crystal; symmetry; method; result
rhombohedral B2C3Co2La2MnY; R3m; ML-r2SCAN; cohesive energy 5.80 eV per atom
P42/nmc HfO2(001) on I-42d CuGaS2(110); -; ML-r²SCAN+rVV10 with HSE06 band edges; conduction band step from CuGaS2 to HfO2 0.83 eV
rhombohedral Cs2Gd2HfO6; R-3m; ML-r²SCAN+rVV10; hole effective mass in the ab plane 1.63 m0
orthorhombic AsO8Sc2V; Pccm; ML-r2SCAN; specific isochoric heat capacity cv at T = 298 K 0.632 J/(g K)
tetragonal Cu3Zn5; P4/mmm; ML-r2SCAN; vm 2.35 km/s
tetragonal As8NaRbSr6Zn5; P4mm; ML-r²SCAN+rVV10; hole effective mass in the ab plane 0.36 m0
Mg24Al15AsN32; P1; ML-r²SCANh; magnetic moment 0.000 μ_B/atom
tetragonal NaNbNdO5Rb; P4/nmm; ML-r2SCAN; highest phonon frequency ω_max 850 cm-1